These calculated values have been blurred a little, so none is exact

Within approximate HSE06, the C_O-La_Hf pair in m-HfO2 is found to have a transition level above valence band (+2/0) of 2.6 eV.
Within approximate HSE06, Mg in place of one Al atom next to Zr substituting for Al in α-Al2O3 is found to have a (-1/-2) level measured from the valence band maximum of 7.67 eV.